{"compound": "La6Pt2NiAu", "space_group": "R3, rhombohedral", "method": "ML-r2SCAN", "plasma energy ħω_p [eV]": 2.1}
{"compound": "Mn5Al6SiTc2Rh2", "space_group": "P4/mmm", "method": "ML-r2SCAN", "plasma energy ħω_p [eV]": 3.1}
{"compound": "Ni9Ge2As", "space_group": "P4/mmm", "method": "ML-r2SCAN", "plasma energy ħω_p [eV]": 2.3}
{"compound": "MgPt2In3", "space_group": "Cmcm, orthorhombic", "method": "ML-r2SCAN", "plasma energy ħω_p [eV]": 5.0}
{"compound": "LaNiPtGa2", "space_group": "I-4m2, tetragonal", "method": "ML-r2SCAN", "plasma energy ħω_p [eV]": 4.8}
{"compound": "Li5IrO5", "space_group": "C2/m, monoclinic", "method": "ML-r2SCAN", "plasma energy ħω_p [eV]": 1.3}
{"compound": "AgRhSi3", "space_group": "C2/c", "method": "ML-r2SCAN", "plasma energy ħω_p [eV]": 3.4}
{"compound": "PtCu2Au", "space_group": "P4/mmm", "method": "ML-r2SCAN", "plasma energy ħω_p [eV]": 6.7}